ML-r2SCAN+U predicts that SnIn2CuO6 (R3) has a valence-band hole effective mass of 6 m_e.